CrNi₉Ge₂ (space group P4/mmm) by ML-DFT-r2SCAN -> plasma frequency 2.25 eV
NiNbSi₂As₂ (space group P4mm) by ML-DFT-r2SCAN -> plasma frequency 3.52 eV